# Output of a DFT surrogate

[ML-r2SCAN] Zn3Co8MoIr3Ru in #166: cohesive energy with spin-orbit coupling = 4.5 eV/atom
[ML-r2SCAN] CrRuIn3 intermetallic in #107: cohesive energy with spin-orbit coupling = 3.3 eV/atom
[ML-r2SCAN] Hf3Zn4Al2 intermetallic in #12: cohesive energy with spin-orbit coupling = 3.8 eV/atom
[ML-r2SCAN] Au2ZrIn intermetallic in #227: cohesive energy with spin-orbit coupling = 4.3 eV/atom